Machine-learning estimates, not calculations

Crystal & Space group & Case & Functional & Remark & Result \\
\hline
alpha-quartz GeO2 & P3121 & La on Ge's site next to N on O's site & estimated HSE06 & - & binding energy (positive if they attract) (La_Ge(-1) + N_O(0) → La_Ge–N_O(-1)) 0.03 eV \\
4H-carborundum & - & Be$_\text{C}$–Pt$_\text{Si}$ center & estimated HSE06 & - & binding energy (positive if they attract) (between neutral defects) 2.58 eV \\
zinc-blende ZnS & - & interstitial Ti (Ti$_\text{i}$) diffusion, 1+ charge state & estimated r2SCAN & - & migration barrier 1.1 eV \\
monoclinic hafnium dioxide & P2$_1$/c, monoclinic & Nb$_\text{Hf}$–Li$_\text{i}$ center & ML-predicted HSE06 & - & binding energy (positive if they attract) (Nb_Hf(0) + Li_i(+1) → Nb_Hf–Li_i(+1)) 0.18 eV \\
ordered Hf$_{0.5}$Zr$_{0.5}$O$_2$ & Pc, monoclinic & B$_\text{Zr}$–N$_\text{O}$ center, ordered alloy structure & surrogate HSE06 & - & binding energy (positive if they attract) (between neutral defects) 2.15 eV \\
SnO2 & P42/mnm & Br migration by the interstitial mechanism, rutile, charge -1 & ML-estimated r2SCAN & - & migration barrier 0.3 eV \\
α-quartz SiO2 & P3221 & Nb on Si's site next to interstitial F & ML-estimated HSE06 & shallow levels aren't counted & transition level above valence band (0/-1) 5.81 eV \\
anatase titania & - & Ti-vacancy-assisted migration of Ti-site Mn, 1- charge state & surrogate HSE06 & - & migration barrier 2.45 eV \\